Rough figures, taken from calculations and perturbed at random

Formula	Space group	Case	Functional	Result
hafnia (HfO$_{2}$)	Pca2$_{1}$	hafnium-site strontium (Sr$_{Hf}$)	approximate HSE06	transition level above valence band (0/-2) 1.42 eV
c-silicon	-	chlorine-arsenic pair (Cl$_{i}$–As$_{Si}$)	approximate HSE06	transition level below conduction band (+2/0) 0.52 eV